B2 Si1 Y2 (Cmcm) by ML-DFT-r2SCAN → permittivity at 633 nm (ε2) 12.9
As1 Cl3 Eu2 Fe1 (P4/mmm) by ML-r²SCAN+rVV10 → permittivity at 633 nm (ε2) 4.4
Rh2 Ta5 V1 (P-4m2) by ML-DFT-r2SCAN → permittivity at 633 nm (ε2) 40.3
Cu1 Sn3 Te4 (R3m) by ML-r²SCAN+rVV10 → permittivity at 633 nm (ε2) 28.5
Ag1 Cu1 Ge2 Y1 (R-3m) by ML-DFT-r2SCAN → permittivity at 633 nm (ε2) 15.3
Bi1 Cs1 Te1 Ti2 (I4mm) by ML-DFT-r2SCAN → permittivity at 633 nm (ε2) 7.7
Ag5 Y2 Zn5 (Pmmm) by ML-DFT-r2SCAN → permittivity at 633 nm (ε2) 8.8
NbSb3W2C8 (Immm) by ML-DFT-r2SCAN → permittivity at 633 nm (ε2) 12.8
Au1 Sb2 Sn2 (Pbam) by ML-DFT-r2SCAN → permittivity at 633 nm (ε2) 29.0
Ge1 Ir2 Si1 (P21/m) by ML-DFT-r2SCAN → permittivity at 633 nm (ε2) 9.1
Ge1 Lu1 Mo1 (Amm2) by ML-DFT-r2SCAN → permittivity at 633 nm (ε2) 22.8
Au6 Si1 Zn5 (Cmmm) by ML-DFT-r2SCAN → permittivity at 633 nm (ε2) 19.8
Ga3 Pd1 Sr2 (Cm) by ML-DFT-r2SCAN → permittivity at 633 nm (ε2) 19.7
La5 Sn5 Zn2 (C2/m) by ML-DFT-r2SCAN → permittivity at 633 nm (ε2) 19.1
YNi5P3 (P-3) by ML-DFT-r2SCAN → permittivity at 633 nm (ε2) 15.9
Cu2 Ir3 Mg1 (P4/mmm) by ML-DFT-r2SCAN → permittivity at 633 nm (ε2) 17.9
Ni1 Si16 W7 (Fm-3m) by ML-DFT-r2SCAN → permittivity at 633 nm (ε2) 15.6
Ga6 Ir1 Sr1 (Pmma) by ML-DFT-r2SCAN → permittivity at 633 nm (ε2) 26.4
Au2 Ni3 Pd4 (C2/m) by ML-DFT-r2SCAN → permittivity at 633 nm (ε2) 18.3
Ge1 In3 La1 (I4mm) by ML-DFT-r2SCAN → permittivity at 633 nm (ε2) 25.9
Hf3 Mg1 Rh2 Zn3 (P-62m) by ML-DFT-r2SCAN → permittivity at 633 nm (ε2) 21.3
Co9 V2 Zn1 (P4/mmm) by ML-DFT-r2SCAN → permittivity at 633 nm (ε2) 39.7
Au2 Ga1 Zr1 (Fm-3m) by ML-DFT-r2SCAN → permittivity at 633 nm (ε2) 25.3
Bi1 O6 Rh1 Ru1 (P312) by ML-r²SCAN+U → permittivity at 633 nm (ε2) 4.4
Al1 Sc4 Th10 Zn1 (Amm2) by ML-DFT-r2SCAN → permittivity at 633 nm (ε2) 28.4
Ac2 Ge2 In1 (P4/mbm) by ML-DFT-r2SCAN → permittivity at 633 nm (ε2) 23.6
Ag3 Cu8 Li1 Se4 Te4 (P21/m) by ML-DFT-r2SCAN → permittivity at 633 nm (ε2) 2.8
C2 La2 Sn1 Te5 (P4/mbm) by ML-DFT-r2SCAN → permittivity at 633 nm (ε2) 10.9
Al1 Hf2 Pt1 (P4/mmm) by ML-DFT-r2SCAN → permittivity at 633 nm (ε2) 18.1
Ca5Ru2Sb (I4/mcm) by ML-DFT-r2SCAN → permittivity at 633 nm (ε2) 14.2
Mg5Zr6Mn3Ge4Bi16 (P-3m1) by ML-r²SCAN+rVV10 → permittivity at 633 nm (ε2) 24.4
Zr16Fe3Si4Ir (Cmcm) by ML-DFT-r2SCAN → permittivity at 633 nm (ε2) 22.1